Surrogate-model predictions

Calculations on the nearest-neighbour pair of In on the Hf sublattice and P on the O sublattice in monoclinic HfO2 with ML-predicted HSE06 (remark: shallow levels aren't counted) yield an energy of the +6/+4 transition above the valence band top of 1.26 eV. Calculations on the 1NN complex of the Be_i defect with the P-on-Ga substitution in wurtzite GaN (P63mc) with ML-predicted HSE06 (remark: shallow levels aren't counted) yield a transition level above valence band (+2/0) of 2.97 eV. Calculations on a complex of P occupying one Si site and a single Al atom replacing C at nearest-neighbour separation in 3C-SiC with ML-predicted HSE06 (remark: shallow levels aren't counted) yield a thermodynamic charge transition level (+1/0) from the valence band of 0.9 eV. Calculations on S on O's site next to interstitial Fe in α-quartz SiO2 with ML-estimated HSE06 (remark: shallow levels aren't counted) yield a position of the +2/+1 level above the VBM of 1.7 eV. With ML-HSE06, we obtain for O substituting for N as a nearest neighbour of a single Li interstitial in β-Si3N4 (remark: shallow levels aren't counted) a +2/0 ionization level above the VBM of 2.75 eV.